Output of a DFT surrogate for materials that may not exist (not first-principles results):

We ran ML-r2SCAN+U on Ca₂NiTiO₆ [P1̄] (remark: without LO-TO splitting) and found that its highest optical phonon frequency at Γ is 790 cm-1.
We ran ML-r2SCAN on Sr₂Ni₂In [C2/c] and found that its plasma frequency is 2.4 eV.